Read every value below as a machine-learned estimate of what the stated method would give, not as a calculation or measurement. Some random noise has been added.

The value we adopt for the ML-predicted r2SCAN+rVV10 relaxed separation energy per unit area of Fe(110) on CuAl2-type Ni2B(101) with 7.9e14 atoms/cm² of S trapped beneath the film (remark: this method has passed no lab check, and failed one on pairs that react) is 1.83 J/m².
In ML-predicted r2SCAN, the dopant segregation energy associated with substitutional Te at the buried interface of Sc3Si5-covered Si(001) (remark: an idealized interface) is -2.7 eV.
Checked the ML-predicted r2SCAN interface segregation energy (lowest-energy interface site minus semiconductor bulk site) for an extra O atom between lattice sites located at the Si(001)/amorphous Al2Hf2O7 boundary (remark: an idealized interface; a learned potential made the glass) and got about -1.3 eV.
Checked the ML-predicted HSE06 sequential binding energy (energy with which the preformed neutral cluster holds one further neutral interstitial) for the Be3V cluster in Ge after capturing an extra Cr atom between lattice sites and got about 2.2 eV.
Evaluating the neutral complex binding energy for H occupying one Si site immediately neighbouring a single Pd atom replacing Si in SiGe, ordered as zinc blende (the real alloy is random) with ML-predicted HSE06 gives about 1.6 eV.
In the case of interstitial S as a nearest neighbour of substitutional Fe on the Si site in SiGe, ordered as zinc blende (the real alloy is random), the binding energy (drop in energy from two distant neutral defects to one neutral pair) from ML-predicted HSE06 is 1.2 eV.
ML-predicted HSE06 predicts the pairwise binding energy for the O monovacancy in the first coordination shell of Cd at a site normally held by Sc in Sc2O3 (Ia-3) (remark: all defects neutral) to be 4.21 eV.
Estimated association energy (energy released on pairing, with all species neutral) for interstitial C and substitutional F on the Ge site on neighbouring sites in SiGe (F-43m) (ML-predicted HSE06): 3.3 eV.
Based on ML-predicted HSE06, the binding energy (neutral pair relative to its separate neutral parts, positive if bound) for a single Zr atom replacing Ge and the Mn_i defect on neighbouring sites in SiGe, ordered as zinc blende (the real alloy is random) is estimated at about 1.0 eV.
According to ML-predicted HSE06, the interstitial detachment energy (cost of moving the added interstitial far from the cluster, all species neutral) for the N_i defect trapped by a vacancy decorated with three Be on adjacent substitutional sites in silicon equals about 3.80 eV.
Our ML-predicted HSE06 estimate of the capture energy (drop in energy on adding one neutral interstitial to the neutral cluster) for an interstitial Fe atom trapped by a vacancy whose nearest neighbours include two Bi in Si is 2.1 eV.
Entry for the Pd(111)/SnO2(110) (rutile structure) junction incorporating Cr at 3.1 atoms per nm² (remark: this method failed a lab check: a work of adhesion's change between two substrates): ML-predicted r2SCAN+rVV10 interfacial work of separation (both surfaces relaxed, impurity retained by the one that binds it more strongly) = about 2.14 J/m2.
In the ML-predicted r2SCAN description of interstitial Na in the interfacial region of Er/Si(001) (remark: an idealized interface), the segregation energy per atom (most stable interface position minus a position inside the semiconductor) is -1.6 eV.
For one Ni atom in an interstitial position held at a vacancy with three In on neighbouring lattice sites in germanium (remark: all defects neutral), the stepwise interstitial binding energy at the ML-predicted HSE06 level of theory is 1.8 eV.
The table lists the ML-predicted HSE06 defect-pair binding energy for a defect pair in silicon with a single Y atom replacing Si next to Sr at a site normally held by Si (remark: all defects neutral) as 2.1 eV.
According to ML-predicted r2SCAN+rVV10, the relaxed separation energy per unit area for the Ag(111)/W2C(111) (ζ-Fe2N structure) stack with O at 7.1 atoms per nm² between the layers (remark: this method has passed no lab check, and failed one on pairs that react) equals 0.9 J/m2.
